Surrogate-model predictions for materials that may not exist (not first-principles results)

## melt-quenched amorphous Fe₆₁B₂₂Mo₁₂Cu₅
ML-r2SCAN results
remark: a learned potential made the glass
formation energy: 0.08 eV/atom

## Ir₂PdSiSr (0 0 1) surface in P4/nmm
ML-r2SCAN results
surface energy: 1.26 J/m2

## Pt₂Si(112) [I4/mmm]/Al₄C₃(0001) [R-3m]
ML-r2SCAN+rVV10 with HSE06 band edges results
remark: this method failed a lab check
electron barrier: 1.14 eV

## Ca6BeCuAgSn3Se12 in I-4, Se vacancy, in the growth that favours it most
ML-r2SCAN with HSE06 band edges results
remark: further charges may be stable
formation energy with Fermi level in mid gap: 1.76 eV

## Ag₂IIn₂Sb₂ (0 0 1) surface in Immm
ML-r2SCAN+rVV10 results
surface energy: 0.27 J/m2

## amorphous Zr48Hf38Ba14 oxide
ML-r2SCAN+rVV10 results
remark: a learned potential made the glass
density: 6.81 g/cm³

## glassy HfO₂-Al₂O₃-La₂O₃ (17.8 mol% Al₂O₃ and 13.8 mol% La₂O₃, balance HfO₂)
ML-r2SCAN+rVV10 results
remark: a learned potential made the glass
formation energy: -3.63 eV/atom

## CrNi5Sb in P4/mmm
ML-r2SCAN results
formation energy: 0.03 eV/atom